# ML estimates for known or invented materials

| Crystal | Theory | Remark | Work of separation [J/m²] |
|---|---|---|---|
| Os(0001) in contact with LiCl(110) | ML-r²SCAN+rVV10 | this method failed a lab check | 0.7 |
| Al3Sc(111) in contact with Zr-ended CaZrO3(010) | ML-r²SCAN+rVV10 | this method failed a lab check | 1.3 |
| Tl(0001) in contact with YOF(0001) | ML-r²SCAN+rVV10 | this method failed a lab check | 0.3 |
| Os(0001) in contact with NiSi2(110) | ML-r²SCAN+rVV10 | this method failed a lab check | 4.4 |